Rough figures, taken from calculations and perturbed at random.

The E(solute at interface) − E(solute in bulk AlN) that approximate DFT-r2SCAN assigns to Bi replacing N at the interface between AlN and the GaN(0001) substrate (2.85×10¹⁴ per cm²) is -2.10 eV.
For Cl as an interstitial at the interface of Si0.75Ge0.25 on Si(001) (1.69×10¹⁴ per cm²) (remark: the alloy is an ordered stand-in), the E(solute at interface) − E(solute in bulk Si0.75Ge0.25) at the approximate DFT-r2SCAN level of theory is 0.00 eV.
Here the solute segregation energy ΔE_seg referenced to a bulk-like site in Ge for C in place of Ge or Si at the interface of Ge on Si(001) (1.69×10¹⁴ per cm²) is given by approximate DFT-r2SCAN as -0.40 eV.
In the case of thallium occupying Ge or Si lattice sites at the interface of germanium on (110)-oriented silicon (0.8×10¹⁴ per cm²), the solute segregation energy ΔE_seg referenced to a bulk-like site in Si from approximate DFT-r2SCAN is -0.30 eV.
